Predictions of a model fitted to DFT for known or invented materials

crystal	symmetry	case	method	remark	result
monolayer GaSe on a ZrTe₂ electrode	-	-	ML-r2SCAN+rVV10	-	unrelaxed work of separation W_sep 0.24 J m⁻²
NaHfOBr₃	Cmmm	-	ML-r2SCAN+U	-	shear modulus μ 15.2 GPa
glassy silicon aluminum titanium oxynitride (Si0.72Al0.23Ti0.05O1.043N0.561)	-	-	ML-DFT-r2SCAN	a learned potential made the glass	estimated band gap including tail states 2.29 eV
Y₃TaO₇	Cmcm	v_O× defect, μ_O at the O-rich limit	ML-DFT-r2SCAN	-	E_f 6.37 eV